PdNi4Ir (space group F-43m) | ML-r²SCAN | formation energy with SOC 0.1 eV/atom
BaAu4Rh2 (space group C2/m) | ML-r²SCAN+rVV10 | ρ_0λ product 23 ×10⁻¹⁶ Ω m²
Gd6Mg3ScGa4Pt2 (space group R3) | ML-r²SCAN | ε_2 at 1.5 eV excluding the intraband (Drude) term 26
Ba14H9Cl2N3O3S (space group P-1) | ML-r²SCAN+rVV10 | energy difference between the first and second conduction bands 0.1 eV
In2Rh3Al4 (space group Cmce) | ML-r²SCAN | worst-axis ρ_0λ 25 ×10⁻¹⁶ Ω m²
Sr2Al4Bi4S7O7 (space group Pmn21) | ML-r²SCAN+rVV10 | C44 24 GPa
P-3m1 Ta2C(10-10) on P212121 Rb2S5(001) | ML-r²SCAN+rVV10 with HSE06 band edges (remark: this method failed a lab check) | hole Schottky barrier 1.2 eV
Fe10Ni6C (space group P-31m) | ML-r²SCAN | localised surface plasmon Q factor (−ε_1/ε_2) for 633 nm light 0.2